Machine-learning estimates, not calculations

ML-predicted r2SCAN+rVV10 predicts that I4/mcm Zr2Ni(110) on P-3m1 Co2AlSi2(0001) has a work of separation of 4 J/m². ML-predicted r2SCAN+rVV10 gives cubic LaTe(100)/anti-Ruddlesden–Popper Ca4Bi2O(001) (remark: this method failed a lab check: work of separation) a work of separation of 1.07 J/m². ML-predicted r2SCAN+rVV10 gives CoAl(110) on SrF2(110) (remark: this method failed a lab check: a work of adhesion's change between two substrates) a work of separation of 0.46 J/m². ML-predicted r2SCAN+rVV10 gives TiSi2(111) [Fddd]/cubic Ca(110) a work of separation of 2.1 J/m².